# Learned estimates of DFT results for real and hypothetical materials (not simulated directly)

* amorphous Si76Ni19B5 oxide: ML-r2SCAN+rVV10 (remark: a learned potential made the glass) mass density (ρ) 2.49 g/cc
* melt-quenched amorphous Hf0.73Ca0.27OxNy (N/(N+O) = 0.1): ML-r2SCAN+rVV10 (remark: a learned potential made the glass) mass density (ρ) 7.91 g/cc